Estimates, from a fitted model

# ML-estimated lattice part of the thermal conductivity [W/m·K]
Sr5Si2Sb6 is 1.06
V2BiS4 is 2.66
Ni4SmSb12 is 1.77
RhCaBa3O6 is 2.45
ScGd3S3 is 4.82
Ge0.2Te0.28Pb0.8S0.72 is 0.486
MnSrSb is 3.17
IZnAu2 (space group Fm-3m) is 0.80
Nb0.8MnSn0.2Sb0.8 is 3.55
CoSiSn (space group F-43m) is 7.5
SnCu4P10 is 5.1
KSr2Ge3 is 1.43
CuGe0.36Al0.64Te2 is 4.09
SiSnTe3 is 0.91
SeNiP is 7.2
Ni2Ca5Sb6 is 2.01
ZnTb2P is 5.9
HgGeSb2 is 1.24
Ce0.0364Nd0.8736Fe4As11.97 is 3.03
ReSO is 37.1
Sr0.04Pb0.96O is 2.27
Cu0.01Bi2Se0.09S2.91 is 0.84
SrFe2Sb2 is 2.66
Sn2OsTe is 2.74